Rough figures, taken from calculations and perturbed at random

Calculations on Mg on the Al site beside a Hf atom occupying an Al site in wurtzite AlN (space group P63mc) with approximate HSE06 yield a transition level above valence band (0/-1) of 5.64 eV.
Calculations on Ga substituting for Zr in the first coordination shell of Cl on the O sublattice in monoclinic ZrO2 with approximate HSE06 yield a 0/-2 charge-state transition energy above the VBM of 5.1 eV.
With approximate HSE06, we obtain for an Al atom occupying a C site next to substitutional O on the C sublattice in C (space group Fd-3m) (remark: Al_C–O_C(-3) may not be converged; at or just beyond a band edge in HSE06) a transition level for -2/-3 relative to the VBM of 5.34 eV.
Calculations on Al on Hf's site next to S on O's site in monoclinic HfO2 (space group P21/c) with approximate HSE06 (remark: a level of Al_Hf–S_O may be missing) yield a +3/-1 level relative to the VBM of 1.98 eV.